About these data: all values are estimated by a machine-learned model of the named method and are neither calculated nor measured. Some random noise has been added.

With the ML-r2SCAN functional, the segregation energy (final minus initial energy as the dopant leaves the semiconductor interior for the best interface site) for one Sb atom in place of a host Si atom at the Si(001) face beneath a layer of Pt (remark: an idealized interface) works out to about -0.9 eV.
For the Ag interstitial at the buried interface of amorphous PrYO3-covered Ge(001) (remark: an idealized interface; a learned potential made the glass), the ML-r2SCAN best-site segregation energy (interface minus semiconductor interior) is -1.3 eV.
Checked the ML-r2SCAN segregation energy (negative when the best interface site is more stable than a site inside the semiconductor) for the Zn_i defect placed at the LaS (relaxed from COD 1539531)-on-Ge(001) interface (remark: an idealized interface) and got about -1.8 eV.
Here the dopant segregation energy (best interface site relative to the semiconductor interior, negative if the interface is preferred) for an extra Mn atom between lattice sites at the interface that Ge(001) forms with RhSi (remark: an idealized interface) is given by ML-r2SCAN as -2.3 eV.
The short answer is that the ML-r2SCAN segregation energy (dopant energy at the best interface site minus that inside the semiconductor) for Mn at an interstitial site at the Si(111) face beneath a layer of Ir (remark: an idealized interface) is about -1.87 eV.
Applied to As on a host lattice site at the amorphous ZrO1.71N0.19/SiGe3(001) interface (remark: an idealized interface; a learned potential made the glass), ML-r2SCAN gives the interface segregation energy (lowest-energy interface site minus semiconductor bulk site) as -0.5 eV.
Going by ML-r2SCAN, the dopant segregation energy (positive if the dopant prefers the semiconductor interior to every interface site) for Re on Si(110) with Mg occupying one Si site at the interface (remark: an idealized interface) should be -3.0 eV.
Checked the ML-r2SCAN interfacial segregation energy (energy at the preferred interface site, taking the semiconductor interior as zero) for the In/Si(110) heterointerface hosting Bi on a host lattice site (remark: an idealized interface) and got about -1.7 eV.
